Surrogate-model predictions

A single C interstitial and P on the Si sublattice side by side in diamond cubic Si (Fd-3m) was studied in ML-estimated HSE06, where its binding energy associated with P_Si(+1) + C_i(0) → P_Si–C_i(+1) equals 0.42 eV.